Values estimated by a neural network (not simulated directly):

[ML-DFT-r2SCAN] hexagonal BiMg7 (space group P-6m2), Bi/Mg site exchange, charge: 0: energy to exchange two nearby atoms = 0.91 eV
[ML-DFT-r2SCAN] tetragonal Zr3CO8 (space group I-42m), C/Zr site exchange, charge: 0: energy to exchange two nearby atoms = 4.37 eV